These calculated values have been blurred a little, so none is exact

Calculations on interstitial Na neighboring substitutional Al (Na_i–Al_Si) in c-silicon with approximate HSE06 yield a binding energy (isolated defects minus complex) for EF at the VBM of 0.91 eV.
With approximate HSE06, we obtain for a Zr substitutional on Al neighboring a La substitutional on Al (Zr_Al–La_Al) in alpha-alumina a binding energy (isolated defects minus complex) for (La_Al-Zr_Al) (q = -1) from La_Al (q = 0) + Zr_Al (q = -1) of 0.45 eV.
With approximate HSE06, we obtain for interstitial C next to interstitial F in 4H-SiC [P63mc] (remark: the host may rearrange around C_i–F_i(0)) a trap level Et − Ev (0/-1) of 2.67 eV.
Calculations on a Ti substitutional on Hf neighboring a Sc substitutional on Hf (Ti_Hf–Sc_Hf) in ferroelectric orthorhombic hafnium oxide with approximate HSE06 (remark: the host may rearrange around Sc_Hf–Ti_Hf(+2); the host may rearrange around Sc_Hf(+1)) yield a binding energy (isolated defects minus complex) for (Sc_Hf-Ti_Hf) (q = +2) from Sc_Hf (q = +1) + Ti_Hf (q = +1) of 0.05 eV.
With approximate HSE06, we obtain for B on Ga's site next to Ga on As's site in zinc-blende GaAs [F-43m] (remark: B_Ga–Ga_As(-2) can rearrange into a lower defect; B_Ga–Ga_As can rearrange into a lower defect) a trap level Et − Ev (-1/-2) of 0.79 eV.
Calculations on N on O's site next to interstitial Cu in alpha-quartz SiO2 [P3221] with approximate HSE06 yield a trap level Et − Ev (+2/+1) of 0.8 eV.
Calculations on a Ti substitutional on Ga neighboring a Sn substitutional on Ga (Ti_Ga–Sn_Ga) in monoclinic gallium oxide with approximate HSE06 yield a binding energy (isolated defects minus complex) for (Sn_Ga-Ti_Ga) (q = +1) from Sn_Ga (q = +1) + Ti_Ga (q = 0) of 0.17 eV.
With approximate HSE06, we obtain for a Li substitutional on Al neighboring a Ca substitutional on Al (Li_Al–Ca_Al) in wurtzite aluminum nitride [P63mc, no. 186] a trap level Et − Ev (0/-2) of 1.93 eV.
Calculations on a N substitutional on O neighboring a N substitutional on O (N_O–N_O) in HZO [Pc, no. 7] (chemically ordered alloy) with approximate HSE06 yield a binding energy (isolated defects minus complex) for (N_O-N_O) (q = -2) from N_O (q = -1) + N_O (q = -1) of -0.47 eV.
With approximate HSE06, we obtain for In on Ga's site next to Mg on Ga's site in wurtzite GaN [P63mc] (remark: a level of In_Ga–Mg_Ga(0) may be missing) a trap level Et − Ev (0/-1) of -0.4 eV.